# Output of a DFT surrogate (not calculations)

We ran ML-r2SCAN+rVV10 on amorphous Mg32Si27Zr23Pb18 oxynitride with 50% N (remark: a learned potential made the glass) and found that its mass per unit volume is 4.8 g cm⁻³. When B$_{0.36}$Ta$_{0.32}$Mg$_{0.32}$O$_x$N$_y$ glass (N/(N+O) = 0.47) is calculated with ML-r2SCAN+rVV10 (remark: a learned potential made the glass), the mass per unit volume is 5.5 g cm⁻³.